Task: estimate the ML-DFT (r2SCAN) result for Cu5Si3Ge3Au5 [P4/mmm, No. 123].
Answer: energy of formation 0.06 eV per atom

Task: estimate the ML-DFT (r2SCAN) result for Sr9Mg17BeO27 [R3m, No. 160].
Answer: energy of formation -2.86 eV per atom

Task: estimate the ML-r2SCAN+rVV10 result for GaSn6Te8 [R-3, No. 148].
Answer: energy of formation -0.17 eV per atom

Task: estimate the ML-DFT (r2SCAN) result for Zr4MnCu [I422, No. 97].
Answer: energy of formation -0.06 eV per atom